The (011) face of Y2CuHfO6 [Pbcn] was studied in ML-r²SCAN+rVV10, where its ionization energy equals 5.35 eV.
Within ML-r²SCAN, an amorphous SiO2–HfO2 dielectric stack incorporating a layer of Ac–Dy–O with cation fractions of 75% Ac and 25% Dy (remark: a learned potential made the glass; this method failed a lab check; the HfO2 is largely crystalline) is found to have a change in threshold voltage of -0.550 V.
Within ML-r²SCAN, RbBClF3 [P-1] is found to have an effective mass of electrons of 0.57 m_e.
Within ML-r²SCAN, Sr2Si5N8 [Cc] is found to have a high-frequency dielectric constant ε∞ (r2SCAN) of 4.20.
The (110) face of Co2CuGa4 [P4/mmm] was studied in ML-r²SCAN, where its surface energy equals 1.31 J/m^2.
Within ML-r²SCAN+rVV10 with HSE06 band edges, Al3Sc(111) on BAs(110) (zinc blende structure) is found to have an n-type SBH of 1.43 eV.
Within ML-HSE06, an O_i center in YAsO4 [I4_1/a] (remark: further charges may be stable) is found to have a (+/0) CTL above the VBM of 1.39 eV.
Within ML-r²SCAN with HSE06's shift, amorphous Ge30Si25Te45 (remark: a learned potential made the glass; this method failed a lab check) is found to have a predicted Tauc gap of 0.68 eV.
TiGe3Mo4N7 [P-3m1] was studied in ML-PBEsol, where its rigidity modulus equals 107 GPa.
Within ML-r²SCAN, Al2Zn5Ag4GeTe3S9 [Cm] is found to have a formation enthalpy of -0.64 eV per atom.
Within ML-r²SCAN, NaCa6Sn2PtAu [Pm] is found to have a predicted energy gap of 0.05 eV.
Within ML-HSE06, Al on Si's site in YSi3N5 [P212121] (remark: further charges may be stable) is found to have an acceptor ionization energy (0/-) of 0.83 eV.
The (601) face of BaSr3Cu2 [C2/m] was studied in ML-r²SCAN, where its E_vac − EF equals 2.54 eV.
Li10Ni7Co3O20 [C2/m] was studied in ML-r²SCAN+U, where its formation enthalpy equals -1.54 eV per atom.
Within ML-r²SCAN, SnTaPd2 [Amm2] is found to have a formation enthalpy of -0.28 eV per atom.
Within ML-r²SCAN, PtGa2V2Te7 [P6_3/mmc] is found to have a bulk elastic modulus of 27.7 GPa.